C6H16Br4CoN2 (P-1) by ML-r2SCAN+rVV10 shifted to the HSE06 gap => limiting efficiency of a 0.5-micrometre-thick solar cell based on the direct absorption spectrum 0 %
TlSO2Cl (Pmmn) by ML-r2SCAN+rVV10 shifted to the HSE06 gap => limiting efficiency of a 0.5-micrometre-thick solar cell based on the direct absorption spectrum 4 %
CsLiSeO4 (Pnma) by ML-r2SCAN shifted to the HSE06 gap => limiting efficiency of a 0.5-micrometre-thick solar cell based on the direct absorption spectrum 0 %
B2Na3O6Y (P2_1/c) by ML-r2SCAN shifted to the HSE06 gap => limiting efficiency of a 0.5-micrometre-thick solar cell based on the direct absorption spectrum 0 %
BaHgGeO4 (Ama2) by ML-r2SCAN+rVV10 shifted to the HSE06 gap => limiting efficiency of a 0.5-micrometre-thick solar cell based on the direct absorption spectrum 0 %
AsBa (P-62m) by ML-r2SCAN+rVV10 shifted to the HSE06 gap => limiting efficiency of a 0.5-micrometre-thick solar cell based on the direct absorption spectrum 14 %
Cl6CsK2Rb3 (C2/m) by ML-r2SCAN+rVV10 shifted to the HSE06 gap => limiting efficiency of a 0.5-micrometre-thick solar cell based on the direct absorption spectrum 0 %
Br5GeLiTl2 (Cmc2_1) by ML-r2SCAN+rVV10 shifted to the HSE06 gap => limiting efficiency of a 0.5-micrometre-thick solar cell based on the direct absorption spectrum 4 %
barium orthotellurate (R-3) by ML-r2SCAN shifted to the HSE06 gap => limiting efficiency of a 0.5-micrometre-thick solar cell based on the direct absorption spectrum 0 %
RbS5Ta (P2_1/c) by ML-r2SCAN shifted to the HSE06 gap with spin–orbit coupling => limiting efficiency of a 0.5-micrometre-thick solar cell based on the direct absorption spectrum 17 %
Bi7Ge7In7Sn9Te45 (P1) by ML-r2SCAN+rVV10 shifted to the HSE06 gap => limiting efficiency of a 0.5-micrometre-thick solar cell based on the direct absorption spectrum 20 %
B17H17In3Te5 (Cm) by ML-r2SCAN+rVV10 shifted to the HSE06 gap => limiting efficiency of a 0.5-micrometre-thick solar cell based on the direct absorption spectrum 19 %
Br6Cs2MnPb (P-3m1) by ML-r2SCAN+U+rVV10 shifted to the HSE06 gap => limiting efficiency of a 0.5-micrometre-thick solar cell based on the direct absorption spectrum 0 %
scandium disilicate (P2_1/c) by ML-r2SCAN shifted to the HSE06 gap => limiting efficiency of a 0.5-micrometre-thick solar cell based on the direct absorption spectrum 0 %
Ca2Cl5I2K3 (I4/mmm) by ML-r2SCAN+U+rVV10 shifted to the HSE06 gap => limiting efficiency of a 0.5-micrometre-thick solar cell based on the direct absorption spectrum 0 %
AlBr4NaO12 (P-1) by ML-r2SCAN+rVV10 shifted to the HSE06 gap => limiting efficiency of a 0.5-micrometre-thick solar cell based on the direct absorption spectrum 0 %
MgCl2·2H2O (C2/m) by ML-r2SCAN+rVV10 shifted to the HSE06 gap => limiting efficiency of a 0.5-micrometre-thick solar cell based on the direct absorption spectrum 0 %
As4Bi9CsS12 (P2_1/m) by ML-r2SCAN+rVV10 shifted to the HSE06 gap => limiting efficiency of a 0.5-micrometre-thick solar cell based on the direct absorption spectrum 23 %
IrNiO6Sm2 (P2_1/c) by ML-r2SCAN shifted to the HSE06 gap => limiting efficiency of a 0.5-micrometre-thick solar cell based on the direct absorption spectrum 27 %
K2NaO2Rb3Se (P2_13) by ML-r2SCAN+rVV10 shifted to the HSE06 gap => limiting efficiency of a 0.5-micrometre-thick solar cell based on the direct absorption spectrum 11 %
B2CaMn2O6 (R-3) by ML-r2SCAN+U shifted to the HSE06 gap => limiting efficiency of a 0.5-micrometre-thick solar cell based on the direct absorption spectrum 0 %
CdO4RbTa (P2_1/m) by ML-r2SCAN shifted to the HSE06 gap => limiting efficiency of a 0.5-micrometre-thick solar cell based on the direct absorption spectrum 0 %
FeLa2O6Sc (C2/m) by ML-r2SCAN+U shifted to the HSE06 gap => limiting efficiency of a 0.5-micrometre-thick solar cell based on the direct absorption spectrum 0 %
ClFIRb (R3m) by ML-r2SCAN+rVV10 shifted to the HSE06 gap => limiting efficiency of a 0.5-micrometre-thick solar cell based on the direct absorption spectrum 1 %